R-3m Bi2Se3(0001) on Pm-3m YZn(110) / ML-r2SCAN+rVV10 (remark: this method failed a lab check) / work of separation W_sep 2.11 J m⁻²
BaPd(010) grown on Pd4S(100) / ML-r2SCAN+rVV10 (remark: this method failed a lab check) / work of separation W_sep 2.32 J m⁻²
RuO2(110) grown on Lu2Si2O7(010) / ML-r2SCAN+rVV10 (remark: this method failed a lab check) / work of separation W_sep 0.98 J m⁻²
P6/mmm TaB2(0001) on P42/mnm SnO2(110) / ML-r2SCAN+rVV10 (remark: this method failed a lab check) / work of separation W_sep 3.25 J m⁻²
SrS(100) grown on SrNb4O6(001) / ML-r2SCAN+rVV10 (remark: this method failed a lab check) / work of separation W_sep 0.95 J m⁻²
BiScO3(010) grown on cubic La2O3(110) / ML-r2SCAN+rVV10 (remark: this method failed a lab check) / work of separation W_sep 1.51 J m⁻²
Ta4AlC3(0001) grown on VFeSb(100) / ML-r2SCAN+rVV10 (remark: this method failed a lab check) / work of separation W_sep 3.74 J m⁻²
I4/mcm Nb5Ge3(110) on F-43m ZnS(110) / ML-r2SCAN+rVV10 (remark: this method failed a lab check) / work of separation W_sep 2.11 J m⁻²
I4/mcm Mo5Si3(110) on Fm-3m SrSe(100) / ML-r2SCAN+rVV10 (remark: this method failed a lab check) / work of separation W_sep 1.15 J m⁻²
PtGe(001) grown on SrTe(100) / ML-r2SCAN+rVV10 (remark: this method failed a lab check) / work of separation W_sep 0.72 J m⁻²
BeSiN2(010) grown on CuAlS2(101) / ML-r2SCAN+rVV10 (remark: this method failed a lab check) / work of separation W_sep 1.12 J m⁻²
RuAl(110) grown on Ar(100) / ML-r2SCAN+rVV10 (remark: this method failed a lab check) / work of separation W_sep 0.14 J m⁻²
SrIn2P2(0001) grown on Si(100), fit 3 / ML-r2SCAN+rVV10 (remark: this method failed a lab check) / work of separation W_sep 2.15 J m⁻²
PtF4(100) grown on BaZrN2(001) / ML-r2SCAN+rVV10 (remark: this method failed a lab check) / work of separation W_sep 2.20 J m⁻²
Sr2Ru3O10(110) grown on AgGaS2(101), fit 2 / ML-r2SCAN+rVV10 (remark: this method failed a lab check) / work of separation W_sep 1.11 J m⁻²
RbCl(100) grown on NiCl2(0001) / ML-r2SCAN+rVV10 (remark: this method failed a lab check) / work of separation W_sep 0.17 J m⁻²
ZrNi3(10-10) grown on TaB2(0001), fit 2 / ML-r2SCAN+rVV10 (remark: this method failed a lab check) / work of separation W_sep 5.20 J m⁻²
Li2S(110) grown on Ca2Sn(100) / ML-r2SCAN+rVV10 (remark: this method failed a lab check) / work of separation W_sep 0.79 J m⁻²
Bi(0001) grown on LaInO3(100) / ML-r2SCAN+rVV10 (remark: this method failed a lab check) / work of separation W_sep 0.44 J m⁻²
Y2O3(110) grown on SrCO3(100), fit 2 / ML-r2SCAN+rVV10 (remark: this method failed a lab check) / work of separation W_sep 1.05 J m⁻²
P-3m1 Ag2F(10-10) on Pnma SrIn2O4(100) / ML-r2SCAN+rVV10 (remark: this method failed a lab check) / work of separation W_sep 1.70 J m⁻²
Hf(0001) grown on LiF(100) / ML-r2SCAN+rVV10 (remark: this method failed a lab check) / work of separation W_sep 0.47 J m⁻²
GeS(001) grown on ZrSe2(0001) / ML-r2SCAN+rVV10 (remark: this method failed a lab check) / work of separation W_sep 0.26 J m⁻²
SrMg2Bi2(0001) grown on hexagonal BN(0001) / ML-r2SCAN+rVV10 (remark: this method failed a lab check) / work of separation W_sep 0.31 J m⁻²